Neural-network predictions for materials that may not exist (not simulated directly).

| crystal | symmetry | method | reflectance at 550 nm [%] |
|---|---|---|---|
| Fe7Pd | Im-3m | ML-DFT (r2SCAN) | 55.0 |
| Bi2Au4HfGe3 | P-4m2 | ML-DFT (r2SCAN) | 61.8 |